Machine-learning estimates, not calculations

| formula | functional | remark | result |
|---|---|---|---|
| orthorhombic perovskite BaTiO$_3$(100)/tetragonal CdSiAs$_2$(101) stack | ML-estimated r2SCAN+rVV10 | - | ideal work of separation (W$_{sep}$) 0.47 J m-2 |
| CrSi2-type TaGe$_2$(10$\bar{1}$1)/cubic FeRh(111) stack | ML-estimated r2SCAN+rVV10 | - | ideal work of separation (W$_{sep}$) 3.61 J m-2 |
| TaC(110)/Zr(0001) interface | ML-estimated r2SCAN+rVV10 | this method has passed no lab check, and failed one on pairs that react | separation work 5.36 J m-2 |
| trigonal SiO$_2$(10$\bar{1}$0)/tetragonal AgLaOS(001) stack | ML-estimated r2SCAN+rVV10 | - | ideal work of separation (W$_{sep}$) 1.19 J m-2 |
| bct In(001)/α-Al(111) stack | ML-estimated r2SCAN+rVV10 | - | ideal work of separation (W$_{sep}$) 1.26 J m-2 |
| NaCl-type HoS(100)/orthorhombic MoO$_3$(100) stack | ML-estimated r2SCAN+rVV10 | this method failed a lab check: work of separation | ideal work of separation (W$_{sep}$) 1.84 J m-2 |
| F-43m ZnTe(100) on Pm-3m TlBr(100) | ML-estimated r2SCAN+rVV10 | - | ideal work of separation (W$_{sep}$) 0.31 J m-2 |
| orthorhombic ZrPtGe(100)/tetragonal YSi$_2$(101) stack | ML-estimated r2SCAN+rVV10 | - | ideal work of separation (W$_{sep}$) 3.45 J m-2 |
| cubic MgSe(100)/zircon-type TaBO$_4$(110) stack | ML-estimated r2SCAN+rVV10 | - | ideal work of separation (W$_{sep}$) 0.48 J m-2 |
| P213 RhSi(110) on Pm-3m SrMg(110) | ML-estimated r2SCAN+rVV10 | - | ideal work of separation (W$_{sep}$) 2.29 J m-2 |
| tetragonal Sn(101)/orthorhombic CsCuO(110) stack | ML-estimated r2SCAN+rVV10 | this method failed a lab check: work of separation | ideal work of separation (W$_{sep}$) 0.34 J m-2 |
| orthorhombic HfSi(001)/monoclinic ZrSe$_3$(001) stack | ML-estimated r2SCAN+rVV10 | this method failed a lab check: work of separation | ideal work of separation (W$_{sep}$) 1.07 J m-2 |
| tetragonal TiAlN$_2$(001) [rock salt (100)]/trigonal HfTe$_2$(0001) stack | ML-estimated r2SCAN+rVV10 | - | ideal work of separation (W$_{sep}$) 1.16 J m-2 |
| bct In(001)/rhombohedral perovskite LaCuO$_3$(01$\bar{1}$2) stack | ML-estimated r2SCAN+rVV10 | - | ideal work of separation (W$_{sep}$) 3.36 J m-2 |
| TiAl(101) on Si-ended Mo3Si(110) (A15 structure) | ML-estimated r2SCAN+rVV10 | this method has passed no lab check, and failed one on pairs that react | separation work 3.56 J m-2 |
| hexagonal YSi$_2$(10$\bar{1}$0)/oP$_{10}$-CrB$_4$(101) stack | ML-estimated r2SCAN+rVV10 | - | ideal work of separation (W$_{sep}$) 2.22 J m-2 |
| P6/mmm YSi2(10-10) on I4/mmm OsAl2(101) | ML-estimated r2SCAN+rVV10 | this method failed a lab check: work of separation | ideal work of separation (W$_{sep}$) 3.01 J m-2 |
| α-Ga(100)/face-centered cubic Au(111) stack | ML-estimated r2SCAN+rVV10 | - | ideal work of separation (W$_{sep}$) 1.81 J m-2 |
| cubic ZnSe(100)/tetragonal SnO(001) stack | ML-estimated r2SCAN+rVV10 | - | ideal work of separation (W$_{sep}$) 0.53 J m-2 |
| I41md TaAs(001) on P4/mmm FePt(001) | ML-estimated r2SCAN+rVV10 | - | ideal work of separation (W$_{sep}$) 4.92 J m-2 |
| hexagonal V$_2$AlC(0001)/L21 Co$_2$MnGe(110) stack | ML-estimated r2SCAN+rVV10 | - | ideal work of separation (W$_{sep}$) 5.15 J m-2 |
| Pm-3m NdCd(110) on I4/mmm HfH2(112) | ML-estimated r2SCAN+rVV10 | - | ideal work of separation (W$_{sep}$) 2.06 J m-2 |
| cubic SrZrO$_3$(110)/sulvanite-type Cu$_3$TaTe$_4$(100) stack | ML-estimated r2SCAN+rVV10 | - | ideal work of separation (W$_{sep}$) 0.63 J m-2 |
| zircon-type ZrSiO$_4$(110)/rhombohedral BaSiF$_6$(11$\bar{2}$0) stack | ML-estimated r2SCAN+rVV10 | - | ideal work of separation (W$_{sep}$) 0.34 J m-2 |